magnesium (0001) contact to ML antimonene
functional: ML-r²SCAN+rVV10 with HSE06 band edges
remark: this method failed a lab check
E$_c$ − E$_F$ at the interface: 0.67 eV